YbBrF (P4/nmm); ML-r2SCAN shifted to the HSE06 gap; α_dir(589 nm) 0.0 per μm
HfZrTi₂Ir₂Zn₂ (P4̄m2); ML-r²SCAN; ε_2 at 3 eV excluding the intraband (Drude) term 15.3